Properties predicted by machine learning (not simulated directly).

Q: What does ML-r²SCAN with hybrid band edges give for gallium nitride covered by amorphous BTe₀.₉₁N₀.₃₉ (remark: a learned potential made the glass; this method failed a lab check)?
A: The electron barrier height is 1.46 eV.

Task: estimate the ML-r²SCAN with hybrid band edges result for silicon covered by amorphous Y₀.₉Hf₀.₁O₁.₅₅ (remark: a learned potential made the glass; this method failed a lab check).
Answer: electron barrier height 1.63 eV

Task: estimate the ML-r²SCAN with hybrid band edges result for amorphous B0.9Zn0.1O1.45 on GaN (remark: a learned potential made the glass; this method failed a lab check).
Answer: electron barrier height 4.13 eV

Q: What does ML-r²SCAN with hybrid band edges give for amorphous Ba0.7Hf0.3O1.3 on Si (remark: a learned potential made the glass; this method failed a lab check)?
A: The electron barrier height is 1.22 eV.

Task: estimate the ML-r²SCAN with hybrid band edges result for indium arsenide covered by amorphous BeHfO₃ (remark: a learned potential made the glass; this method failed a lab check).
Answer: electron barrier height 3.79 eV

Q: What does ML-r²SCAN with hybrid band edges give for germanium covered by amorphous Y₀.₆Er₀.₄O₁.₅ (remark: a learned potential made the glass; this method failed a lab check; 4f levels left out)?
A: The electron barrier height is 2.52 eV.

Q: What does ML-r²SCAN with hybrid band edges give for indium phosphide covered by amorphous Mg₀.₉Hf₀.₁O₁.₁ (remark: a learned potential made the glass; this method failed a lab check)?
A: The electron barrier height is 2.18 eV.

Q: What does ML-r²SCAN with hybrid band edges give for amorphous Hf0.9Sc0.1O1.95 on monolayer WSe2 (remark: a learned potential made the glass; this method failed a lab check)?
A: The electron barrier height is 1.58 eV.

Q: What does ML-r²SCAN with hybrid band edges give for amorphous B2O3 on SiGe (remark: a learned potential made the glass; this method failed a lab check)?
A: The electron barrier height is 4.17 eV.

Q: What does ML-r²SCAN with hybrid band edges give for germanium covered by amorphous Ga₀.₆Si₀.₄O₁.₄₆N₀.₁₆ (remark: a learned potential made the glass; this method failed a lab check)?
A: The electron barrier height is 1.60 eV.

Q: What does ML-r²SCAN with hybrid band edges give for amorphous La0.8B0.2O1.5 on Si (remark: a learned potential made the glass; this method failed a lab check)?
A: The electron barrier height is 2.10 eV.

Task: estimate the ML-r²SCAN with hybrid band edges result for 4H-SiC covered by amorphous Ga₀.₅Ti₀.₅O₁.₅N₀.₁₇ (remark: a learned potential made the glass; this method failed a lab check).
Answer: electron barrier height -0.17 eV

Task: estimate the ML-r²SCAN with hybrid band edges result for 4H-SiC covered by amorphous Nd₀.₆B₀.₄O₁.₀₉N₀.₂₇ (remark: a learned potential made the glass; this method failed a lab check; 4f levels left out).
Answer: electron barrier height 0.60 eV

Task: estimate the ML-r²SCAN with hybrid band edges result for amorphous Lu1O1.29N0.14 on InAs (remark: a learned potential made the glass; this method failed a lab check).
Answer: electron barrier height 2.91 eV

Q: What does ML-r²SCAN with hybrid band edges give for gallium nitride covered by amorphous yttrium tantalate (remark: a learned potential made the glass; this method failed a lab check)?
A: The electron barrier height is 1.56 eV.

Q: What does ML-r²SCAN with hybrid band edges give for gallium arsenide covered by amorphous LaO₀.₉₁N₀.₃₉ (remark: a learned potential made the glass; this method failed a lab check)?
A: The electron barrier height is 0.85 eV.

Q: What does ML-r²SCAN with hybrid band edges give for InGaAs₂ covered by amorphous La₀.₆Al₀.₄O₁.₅ (remark: a learned potential made the glass; this method failed a lab check)?
A: The electron barrier height is 2.97 eV.

Task: estimate the ML-r²SCAN with hybrid band edges result for molybdenum ditelluride monolayer covered by amorphous Y₀.₉Si₀.₁O₁.₅₅ (remark: a learned potential made the glass; this method failed a lab check).
Answer: electron barrier height 2.89 eV

Q: What does ML-r²SCAN with hybrid band edges give for tungsten diselenide monolayer covered by amorphous Ti₀.₇Hf₀.₃O₁.₇₁N₀.₁₉ (remark: a learned potential made the glass; this method failed a lab check)?
A: The electron barrier height is -0.05 eV.

Task: estimate the ML-r²SCAN with hybrid band edges result for gallium nitride covered by amorphous AlO₁.₂₉P₀.₁₄ (remark: a learned potential made the glass; this method failed a lab check).
Answer: electron barrier height 2.77 eV

Q: What does ML-r²SCAN with hybrid band edges give for tungsten diselenide monolayer covered by amorphous Be₀.₇Mg₀.₃O (remark: a learned potential made the glass; this method failed a lab check)?
A: The electron barrier height is 2.93 eV.

Q: What does ML-r²SCAN with hybrid band edges give for 4H-SiC covered by amorphous Ca₀.₆Hf₀.₄O₁.₄ (remark: a learned potential made the glass; this method failed a lab check)?
A: The electron barrier height is 0.06 eV.

Task: estimate the ML-r²SCAN with hybrid band edges result for amorphous Sc0.6Al0.4O0.91N0.39 on monolayer WSe2 (remark: a learned potential made the glass; this method failed a lab check).
Answer: electron barrier height 1.71 eV

Q: What does ML-r²SCAN with hybrid band edges give for silicon covered by amorphous Ge₀.₉Mg₀.₁O₁.₉ (remark: a learned potential made the glass; this method failed a lab check)?
A: The electron barrier height is 0.52 eV.